At the ML-r²SCAN level, AgTaTeO6 in P-31c (at 300 K) shows a lattice contribution to thermal conductivity in the isotopically pure limit of 2.16 W/m-K. At the ML-r2SCAN+rVV10 level, LiInAlGeSb in R3m shows an isotopically pure average lattice thermal conductivity at room temperature (r2SCAN, BTE) of 6.4 W/m-K. According to ML-r²SCAN, Mn4Si7 in P-4c2, no. 116 (at T = 300 K) has a lattice contribution to thermal conductivity in the isotopically pure limit of 10.2 W/m-K. At the ML-r²SCAN level, Zn4TeSe3 in R3m (at 300 K) shows a lattice contribution to thermal conductivity in the isotopically pure limit of 12.5 W/m-K. According to ML-r²SCAN, C16H15NOS in Cc, no. 9 (at T = 300 K) has a lattice contribution to thermal conductivity in the isotopically pure limit of 1.25 W/m-K. At the ML-r2SCAN+rVV10 level, Li6K3GaSb4 in P63/mmc (at 300 K) shows a lattice contribution to thermal conductivity in the isotopically pure limit of 1.58 W/m-K. At the ML-r2SCAN+U level, Sr2Zn2O5 in Pbam, no. 55 (at T = 300 K) shows a lattice contribution to thermal conductivity in the isotopically pure limit of 2.72 W/m-K. According to ML-r²SCAN, ZnSe2 in Pa-3, no. 205 (at T = 300 K) has a lattice contribution to thermal conductivity in the isotopically pure limit of 1.48 W/m-K. At the ML-r2SCAN+D4 level, SrSiP2 in P6/mmm, no. 191 (temperature: 300) shows an isotopically pure average lattice thermal conductivity at room temperature (r2SCAN, BTE) of 3.05 W/m-K. At the ML-r²SCAN level, MgIn2O4 in P4122 (at 300 K) shows a lattice contribution to thermal conductivity in the isotopically pure limit of 15.6 W/m-K. At the ML-r²SCAN level, La3Mg2Ga5S6O8 in P6_3mc, no. 186 shows an isotopically pure average lattice thermal conductivity at room temperature (r2SCAN, BTE) of 3.3 W/m-K. According to ML-r²SCAN, MgCuP2O7 in P-1, no. 2 (at T = 300 K) has a lattice contribution to thermal conductivity in the isotopically pure limit of 5.0 W/m-K. At the ML-r2SCAN+U level, K3UO4 in P2/c (at 300 K) shows a lattice contribution to thermal conductivity in the isotopically pure limit of 2.58 W/m-K. According to ML-r²SCAN, ZnScGaTiO6 in P2/m (at 300 K) has a lattice contribution to thermal conductivity in the isotopically pure limit of 4.8 W/m-K. According to ML-r²SCAN, YVO4 in P2_1/c, no. 14 (at T = 300 K) has a lattice contribution to thermal conductivity in the isotopically pure limit of 2.47 W/m-K. At the ML-r2SCAN+rVV10 level, BaCaGe3Te2S3 in P1 (at 300 K) shows a lattice contribution to thermal conductivity in the isotopically pure limit of 0.79 W/m-K. According to ML-r2SCAN+rVV10, AgMg2InTe4 in I-42m (at 300 K) has a lattice contribution to thermal conductivity in the isotopically pure limit of 2.58 W/m-K. According to ML-r²SCAN, MgCd2As2 in P-3m1, no. 164 has an isotopically pure average lattice thermal conductivity at room temperature (r2SCAN, BTE) of 1.11 W/m-K. According to ML-r²SCAN, La2O3 in Cmc2_1, no. 36 (at T = 300 K) has a lattice contribution to thermal conductivity in the isotopically pure limit of 2.78 W/m-K. According to ML-r2SCAN+rVV10, BaSrMgP2 in P-1, no. 2 has an isotopically pure average lattice thermal conductivity at room temperature (r2SCAN, BTE) of 2.23 W/m-K. At the ML-r²SCAN level, Ca2Sn in Fm-3m, no. 225 (at T = 300 K) shows a lattice contribution to thermal conductivity in the isotopically pure limit of 5.8 W/m-K. At the ML-r2SCAN+U level, SrMn3(P2O7)2 in P2_1/c, no. 14 (at T = 300 K) shows a lattice contribution to thermal conductivity in the isotopically pure limit of 2.37 W/m-K. At the ML-r²SCAN level, LiCa2Zn2P3 in P21/c shows an isotopically pure average lattice thermal conductivity at room temperature (r2SCAN, BTE) of 3.20 W/m-K. According to ML-r²SCAN, Mg2HfO4 in Cmc21 has an isotopically pure average lattice thermal conductivity at room temperature (r2SCAN, BTE) of 5.6 W/m-K.